A fitted model's guesses for real and hypothetical materials

ML-r2SCAN+rVV10 run on amorphous B77Si23 oxide (remark: a learned potential made the glass) finished: Young's modulus = 32 GPa